Estimated by a model fitted to DFT

When a Li–Y defect pair (Li$_{\mathrm{Ga}}$–Y$_{\mathrm{Ga}}$) in β-Ga$_2$O$_3$ in C2/m is calculated with estimated HSE, the E$_{bind}$ (Li$_{\mathrm{Ga}}^{+1}$ + Y$_{\mathrm{Ga}}^{0}$ ⇌ (Li$_{\mathrm{Ga}}$–Y$_{\mathrm{Ga}}$)$^{+1}$, positive means attraction) is 0.52 eV.
We ran surrogate HSE on Sn on Hf's site next to Ti on Hf's site in HfSiO4 in I41/amd and found that its E$_{bind}$ (Fermi level in the middle of the gap, positive means attraction) is -0.02 eV.
When Cl on As's site next to Te on As's site in zinc-blende GaAs in F-43m is calculated with ML-HSE, the E$_{bind}$ (Cl$_{\mathrm{As}}^{0}$ + Te$_{\mathrm{As}}^{+1}$ ⇌ (Cl$_{\mathrm{As}}$–Te$_{\mathrm{As}}$)$^{+1}$, positive means attraction) is 0.3 eV.
We ran ML-HSE on a Hf–N defect pair (Hf$_{\mathrm{Mo}}$–N$_{\mathrm{S}}$) in 2H-MoS$_2$ and found that its E$_{bind}$ (Fermi level in the middle of the gap, positive means attraction) is -0.05 eV.
We ran ML-r²SCAN on migration of the Zr interstitial in zinc blende ZnS (q = +2) and found that its migration barrier is 1.26 eV.
When an As–Sc defect pair (As$_{\mathrm{O}}$–Sc$_{\mathrm{Zr}}$) in m-ZrO$_2$ is calculated with ML-estimated HSE, the E$_{bind}$ (As$_{\mathrm{O}}^{+2}$ + Sc$_{\mathrm{Zr}}^{-1}$ ⇌ (As$_{\mathrm{O}}$–Sc$_{\mathrm{Zr}}$)$^{+1}$, positive means attraction) is 0.89 eV.
We ran ML-predicted HSE on a S–vacancy defect pair (S$_{\mathrm{O}}$–Vac$_{\mathrm{O}}$) in tetragonal GeO$_2$ and found that its E$_{bind}$ (neutral pair from neutral constituents, positive means attraction) is 0.51 eV.
We ran ML-HSE on Ga on O's site next to interstitial F in bixbyite In2O3 in Ia-3 (remark: shallow levels aren't counted) and found that its (0/+2) transition level above the valence band is 2.2 eV.
We ran estimated HSE on Hf on B's site next to a vacancy of N in h-BN in P63/mmc and found that its E$_{bind}$ (Fermi level at the conduction band minimum, positive means attraction) is 3.7 eV.
When a Ca–Co defect pair (Ca$_{\mathrm{Al}}$–Co$_{\mathrm{i}}$) in corundum (Al$_2$O$_3$) is calculated with surrogate HSE (remark: shallow levels aren't counted), the (-1/0) acceptor level above the valence band is 7.01 eV.
When interstitial F next to interstitial Ni in diamond-cubic Ge in Fd-3m is calculated with surrogate HSE, the E$_{bind}$ (F$_{\mathrm{i}}^{-1}$ + Ni$_{\mathrm{i}}^{0}$ ⇌ (F$_{\mathrm{i}}$–Ni$_{\mathrm{i}}$)$^{-1}$, positive means attraction) is 0.23 eV.
When Au migration by the interstitial mechanism in GaSb in F-43m (zinc-blende, charge -1) is calculated with ML-predicted HSE, the migration barrier is 0.65 eV.
We ran estimated HSE on interstitial H next to interstitial K in CuAu-I ordered InGaAs2 in P-4m2 (an ordered alloy) and found that its E$_{bind}$ (neutral pair from neutral constituents, positive means attraction) is -0.04 eV.
We ran ML-predicted HSE on an Ag–Hf defect pair (Ag$_{\mathrm{W}}$–Hf$_{\mathrm{W}}$) in 2H-WSe$_2$ (remark: shallow levels aren't counted) and found that its (-1/0) acceptor level above the valence band is 0.17 eV.
When an As–Sr defect pair (As$_{\mathrm{O}}$–Sr$_{\mathrm{La}}$) in rhombohedral LaAlO$_3$ in R$\bar{3}$c is calculated with surrogate HSE (remark: shallow levels aren't counted), the (-1/0) acceptor level above the valence band is 2.4 eV.
When a F–Sn defect pair (F$_{\mathrm{O}}$–Sn$_{\mathrm{Si}}$) in orthorhombic Si$_2$N$_2$O in Cmc2$_1$ is calculated with ML-HSE, the E$_{bind}$ (F$_{\mathrm{O}}^{-1}$ + Sn$_{\mathrm{Si}}^{-2}$ ⇌ (F$_{\mathrm{O}}$–Sn$_{\mathrm{Si}}$)$^{-3}$, positive means attraction) is 0.16 eV.
We ran estimated HSE on Mg on La's site next to Sr on La's site in hexagonal La2O3 in P-3m1 (remark: shallow levels aren't counted) and found that its (-2/0) transition level above the valence band is 1.01 eV.
We ran surrogate HSE on an As–Mg defect pair (As$_{\mathrm{N}}$–Mg$_{\mathrm{Al}}$) in wurtzite AlN and found that its E$_{bind}$ (As$_{\mathrm{N}}^{+1}$ + Mg$_{\mathrm{Al}}^{0}$ ⇌ (As$_{\mathrm{N}}$–Mg$_{\mathrm{Al}}$)$^{+1}$, positive means attraction) is 1.61 eV.
When a Hf–Zn defect pair (Hf$_{\mathrm{Ga}}$–Zn$_{\mathrm{Ga}}$) in monoclinic InGaZnO$_4$ in P2/m (modeled as an ordered alloy) is calculated with ML-HSE, the E$_{bind}$ (Hf$_{\mathrm{Ga}}^{+1}$ + Zn$_{\mathrm{Ga}}^{-1}$ ⇌ (Hf$_{\mathrm{Ga}}$–Zn$_{\mathrm{Ga}}$)$^{0}$, positive means attraction) is 0.51 eV.
When a Li–Cr defect pair (Li$_{\mathrm{Be}}$–Cr$_{\mathrm{i}}$) in wurtzite BeO is calculated with ML-HSE (remark: shallow levels aren't counted), the (-3/-2) triple acceptor level above the valence band is 9.15 eV.
We ran ML-HSE on Nb migration by the interstitial mechanism in MgO in Fm-3m (rock-salt, charge +3) and found that its migration barrier is 2.03 eV.
We ran estimated HSE on a Ba–Nb defect pair (Ba$_{\mathrm{Ca}}$–Nb$_{\mathrm{Ca}}$) in fluorite CaF$_2$ (remark: shallow levels aren't counted) and found that its (-1/0) acceptor level above the valence band is 8.49 eV.
We ran ML-predicted HSE on a P–Si defect pair (P$_{\mathrm{N}}$–Si$_{\mathrm{N}}$) in alpha-GaN and found that its E$_{bind}$ (P$_{\mathrm{N}}^{0}$ + Si$_{\mathrm{N}}^{+1}$ ⇌ (P$_{\mathrm{N}}$–Si$_{\mathrm{N}}$)$^{+1}$, positive means attraction) is 0.84 eV.
We ran ML-HSE on a Ga–Nb defect pair (Ga$_{\mathrm{Zn}}$–Nb$_{\mathrm{Zn}}$) in zinc blende ZnSe and found that its E$_{bind}$ (neutral pair from neutral constituents, positive means attraction) is 0.56 eV.
We ran ML-predicted HSE on C on Hf's site next to Fe on Zr's site in HfZrO4 in Pc (an ordered alloy) (remark: shallow levels aren't counted) and found that its (+1/+2) double donor level below the conduction band is 4.77 eV.
We ran estimated HSE on a S–O defect pair (S$_{\mathrm{C}}$–O$_{\mathrm{i}}$) in cubic C in Fd$\bar{3}$m (remark: shallow levels aren't counted) and found that its (0/+2) transition level above the valence band is 1.06 eV.
When a Ti–Cu defect pair (Ti$_{\mathrm{Y}}$–Cu$_{\mathrm{i}}$) in bixbyite Y$_2$O$_3$ is calculated with ML-estimated HSE, the E$_{bind}$ (Fermi level in the middle of the gap, positive means attraction) is 0.34 eV.
When a C–vacancy defect pair (C$_{\mathrm{Sc}}$–Vac$_{\mathrm{Sc}}$) in bixbyite Sc$_2$O$_3$ is calculated with estimated HSE, the E$_{bind}$ (C$_{\mathrm{Sc}}^{+1}$ + Vac$_{\mathrm{Sc}}^{+2}$ ⇌ (C$_{\mathrm{Sc}}$–Vac$_{\mathrm{Sc}}$)$^{+3}$, positive means attraction) is 1 eV.
When Mg on Zr's site next to interstitial Be in ZrSiO4 in I41/amd is calculated with surrogate HSE (remark: shallow levels aren't counted), the (0/+1) donor level below the conduction band is 6.24 eV.
We ran ML-HSE on a Se–C defect pair (Se$_{\mathrm{Si}}$–C$_{\mathrm{i}}$) in 4H-SiC and found that its E$_{bind}$ (Se$_{\mathrm{Si}}^{0}$ + C$_{\mathrm{i}}^{-1}$ ⇌ (Se$_{\mathrm{Si}}$–C$_{\mathrm{i}}$)$^{-1}$, positive means attraction) is 2.4 eV.
We ran ML-predicted HSE on Fe on Si's site next to Ga on Si's site in diamond cubic Si in Fd-3m and found that its E$_{bind}$ (neutral pair from neutral constituents, positive means attraction) is 1.05 eV.
When a complex of a N interstitial defect and substitutional K on the Zn site in ZnTe is calculated with ML-HSE, the E$_{bind}$ (K$_{\mathrm{Zn}}^{-1}$ + N$_{\mathrm{i}}^{0}$ ⇌ (K$_{\mathrm{Zn}}$–N$_{\mathrm{i}}$)$^{-1}$, positive means attraction) is 0.29 eV.